Calculated results with some random noise added

We ran approximate r2SCAN on mobile interstitial Sn in charge state +2 in bulk 2H-MoS2 (remark: r2SCAN's barrier changed by -0.30 eV from the smaller supercell to the larger, so it may not be converged in the cell's size) and found that its long-range migration barrier (within the (0 0 1) plane) is 1.38 eV.

When interstitial Be atoms carrying total charge +2 in SiGe [F-43m] (ordered zinc-blende) is calculated with approximate r2SCAN, the migration energy (in all three dimensions) is 0.02 eV.